## MgGaAlSe₄ (space group No. 82), for T = 300 K
ML-r²SCAN results
lattice heat conductivity: 7.6 W/(m K)

## TbEuI₄ (space group No. 15), for T = 300 K
ML-r²SCAN+rVV10 results
lattice heat conductivity: 0.64 W/(m K)